Estimates, from a fitted model

Columns: ML-estimated volume per atom [Å³]; ML-estimated Debye temperature [K]
CsBCl4 | 30.4 131
CaPdF4 | 13.54 371
Bi4Br9 | 33.8 113
Br4Ga5Pr10 | 27.7 229
PH9PdC3Cl2 | 12.25 208
EuCu4P2Rh2Au3 | 15.47 206
Sr8In3 | 41.8 165
BaLiAsSe3 | 27.1 197